formula; symmetry; method; remark; estimated onset energy in excess of the band gap Eg [eV]
CaMn3O(PO4)3; P2_1/m, #11; ML-r2SCAN+U shifted to the HSE06 gap; -; 0.226
K2CaCeS4; P2/m, #10; ML-r2SCAN+rVV10 shifted to the HSE06 gap; -; 0.310
Ba6Na4AlIn3Hg2F32; Cmmm; ML-r2SCAN shifted to the HSE06 gap; -; 0.687
NdAlO3 (neodymium aluminate); P-1, #2; ML-r2SCAN shifted to the HSE06 gap; 4f levels left out; 0.305
NiTi3Sb2(PO4)6; R3; ML-r2SCAN+U shifted to the HSE06 gap; -; 0.016
NaTl2GeF6; C2/m, #12; ML-r2SCAN+U shifted to the HSE06 gap; -; 0.220
Rb2SiS3; C2/m, #12; ML-r2SCAN+rVV10 shifted to the HSE06 gap; -; 0.472
Sc8Ni7GeTe8S8; P-1; ML-r2SCAN+rVV10 shifted to the HSE06 gap; -; 0.162
RbMg2Cl5; Cmcm, #63; ML-r2SCAN shifted to the HSE06 gap; -; 0.220
HgEu(CN2)Cl2; Cm, #8; ML-r2SCAN shifted to the HSE06 gap; -; 0.147
Co4Mn9O26; P321, #150; ML-r2SCAN+U shifted to the HSE06 gap; -; 0.105
Y4TiO4Se4; C2/m, #12; ML-r2SCAN shifted to the HSE06 gap; -; 0.061
Sr3Te2O9; P6_3/mmc, #194; ML-r2SCAN shifted to the HSE06 gap; -; 0.688
Rb2PaNpO6; Fm-3m; ML-r2SCAN shifted to the HSE06 gap; -; 0.370
NaCdAsO4; Pnma; ML-r2SCAN shifted to the HSE06 gap; -; 0.732
MnGe(NiO3)2; R-3; ML-r2SCAN+U shifted to the HSE06 gap; -; 0.162
Rb2K3InBr6; C2/m, #12; ML-r2SCAN+rVV10 shifted to the HSE06 gap; -; 0.044
Cs4PbCl6; R-3c, #167; ML-r2SCAN+rVV10 shifted to the HSE06 gap; -; 0.039
LiAlZn3Pb3O8; Pmn2_1, #31; ML-r2SCAN+rVV10 shifted to the HSE06 gap; -; 0.337
SrMgSnSe4; Ama2; ML-r2SCAN+rVV10 shifted to the HSE06 gap; -; 0.252
SrBeP2O7; P-1, #2; ML-r2SCAN shifted to the HSE06 gap; -; 0.810
Zn5Mn3O8; Pm, #6; ML-r2SCAN+U shifted to the HSE06 gap; -; 0.112
C14H14CuBrN2O2; Pc, #7; ML-r2SCAN+rVV10 shifted to the HSE06 gap; -; 0.048
FrSrSbBr6; P312, #149; ML-r2SCAN shifted to the HSE06 gap + spin-orbit coupling; -; 0.027
Tl2PdICl3; Amm2; ML-r2SCAN+rVV10 shifted to the HSE06 gap; -; 1.242
NdGaF6; R-3m; ML-r2SCAN shifted to the HSE06 gap; 4f levels left out; 0.369
CoAg2PtSe4Br9; Fd-3m, #227; ML-r2SCAN+rVV10 shifted to the HSE06 gap; -; 0.272
Mg2CdP2; Cmc2_1, #36; ML-r2SCAN shifted to the HSE06 gap; -; 0.224
Sr3Sn3Sb4; I-43d, #220; ML-r2SCAN shifted to the HSE06 gap; -; 0.162
Rb2HfGeO5; R-3m, #166; ML-r2SCAN shifted to the HSE06 gap; -; 0.496
LiPbNb3O9; P-1; ML-r2SCAN shifted to the HSE06 gap; -; 0.197
Cs2LiLaF6; Fm-3m, #225; ML-r2SCAN shifted to the HSE06 gap; -; 0.095